A fitted model's guesses for known or invented materials (not simulated directly)

With ML-r²SCAN, we obtain for Y2MgHfS6 [P21/c] a total (electronic + ionic) dielectric constant of 20.6.

With ML-r²SCAN+U and HSE06, we obtain for LaTiO3 [Pnma] a total (electronic + ionic) dielectric constant of 22.7.

With ML-r²SCAN, we obtain for CoZn2AgS4 [I-42m] a total (electronic + ionic) dielectric constant of 11.1.

Calculations on C13H9Cl2NO3S [P-1] with ML-r²SCAN yield a total (electronic + ionic) dielectric constant of 3.99.

Calculations on Ta2BaO6 [P21/c] with ML-r²SCANh yield a total (electronic + ionic) dielectric constant of 35.1.

Calculations on CaB2S4 [R-3] with ML-HSEsol yield a total (electronic + ionic) dielectric constant of 7.4.

Calculations on KHg2InS4 [I222] with ML-r²SCAN and r²SCAN+rVV10 yield a total (electronic + ionic) dielectric constant of 11.4.

With ML-PBEsol+U, we obtain for Cu2SiO4 [Cm] a total (electronic + ionic) dielectric constant of 8.1.

With ML-r²SCAN, we obtain for Li3AlB2O6 [P-1] a total (electronic + ionic) dielectric constant of 5.95.

With ML-r²SCAN, we obtain for Al3CuTe5 [P1] a total (electronic + ionic) dielectric constant of 9.8.

With ML-r²SCAN and r²SCAN+rVV10, we obtain for NaI [Fm-3m] a total (electronic + ionic) dielectric constant of 6.42.

Calculations on BeHgS2 [Pna21] with ML-r²SCANh yield a total (electronic + ionic) dielectric constant of 12.5.

With ML-r²SCAN, we obtain for SiN [I41md] a total (electronic + ionic) dielectric constant of 8.5.

Calculations on Ga7AlAc8O24 [P63/m] with ML-r²SCAN yield a total (electronic + ionic) dielectric constant of 24.3.

With ML-HSE, we obtain for Cr3Al2O12 [C2] a total (electronic + ionic) dielectric constant of 6.7.

With ML-r²SCAN and r²SCAN+rVV10, we obtain for TeS2 [P1] a total (electronic + ionic) dielectric constant of 11.0.

With ML-r²SCANh, we obtain for SnCdSbP [Cc] a total (electronic + ionic) dielectric constant of 15.7.

With ML-r²SCAN, we obtain for cubic Tm2O3 a total (electronic + ionic) dielectric constant of 12.3.

With ML-HSE, we obtain for Gd2Si2O7 [P-1] a total (electronic + ionic) dielectric constant of 13.9.

Calculations on FeY3O6 [Cmc21] with ML-HSE yield a total (electronic + ionic) dielectric constant of 14.3.

With ML-HSEsol, we obtain for Al4SnS8 [R3m] a total (electronic + ionic) dielectric constant of 10.9.

With ML-r²SCAN+U and HSE06, we obtain for U3Rb4O10 [Cmmm] a total (electronic + ionic) dielectric constant of 15.1.

With ML-r²SCAN+U and HSE06, we obtain for NaMnO2 [I41/amd] a total (electronic + ionic) dielectric constant of 10.6.

With ML-HSE, we obtain for NiCdO2 [P4/m] a total (electronic + ionic) dielectric constant of 10.9.